* Ba2Bi2O7 (No. 74), La at the Ba position: ML-HSE06 (remark: further charges may be stable) transition level above valence band (+1/0) 1.43 eV
* ZnMg2Bi2 (No. 164), (11-21) slab: ML-RPBE adsorption energy of O by RPBE -0.38 eV
* crystalline Os3Ru deposited on a-HfO2: ML-r2SCAN (remark: a learned potential made the glass; this method failed a lab check) effective work function 4.58 eV
* Rh2In2Ga (No. 71): ML-r2SCAN plasma frequency 5.83 eV